We used a machine-learned model to estimate what the named method would give for every value below; these are not calculations or measurements. Some random noise has been added.

For B at a site normally held by Si at the interface that Si(110) forms with V3Si (remark: an idealized interface), ML-predicted r2SCAN gives the bulk-to-interface segregation energy as -0.61 eV.
Within the ML-predicted r2SCAN+rVV10 approximation, the separation energy per unit area (after relaxation, impurity kept on the side that minimizes the energy) for the W(110)/TaN(110) (rock salt structure) stack with 2.4e14 S atoms per square centimetre between the layers (remark: this method has passed no lab check, and failed one on pairs that react) takes the value 2.60 J/m².
Note that the ML-predicted HSE06 defect-pair binding energy (all species neutral, positive for attraction) for one N atom in place of a host As atom adjacent to the Be-on-Ga substitution in In0.5Ga0.5As, with In and Ga in alternate (001) planes (the real alloy is mostly random) is about 0.5 eV.
For monolayer WSe2 with an added Cr atom on top of the layer sitting right next to Be substituting for W, the ML-predicted HSE06 defect-pair binding energy (all species neutral, positive for attraction) is about 3.33 eV.
The pair binding energy (neutral charge states, negative if unbound) that ML-predicted HSE06 assigns to a single Hf interstitial as a nearest neighbour of the Re_Zn substitutional defect in wurtzite ZnO is 1.33 eV.
The relaxed film-substrate work of separation that ML-predicted r2SCAN assigns to the Rh(111)/rutile-type TiO2(101) stack with Mn impurities at 8.0e14 cm⁻² between the layers (remark: not checked against measurements) is 1.5 J/m².
Density functional theory with ML-predicted HSE06 puts the neutral-interstitial binding energy for one H atom in an interstitial position trapped by the dopant-decorated vacancy In2V in Si (Fd-3m) at about 2.6 eV.
In the case of In on the Ge sublattice adjacent to one Zn atom in an interstitial position in SiGe, the complex binding energy (sum of the two neutral formation energies minus that of the neutral pair) from ML-predicted HSE06 is 1.8 eV.
At the ML-predicted r2SCAN+rVV10 level, the relaxed work of separation (impurity left on the energetically preferred surface) for the TiN(001)/Ti-ended 312 MAX-type Ti3AlC2(0001) boundary decorated with 13.3 Cl atoms per square nanometre (remark: this method has passed no lab check, and failed one on pairs that react) is 1.0 J/m².
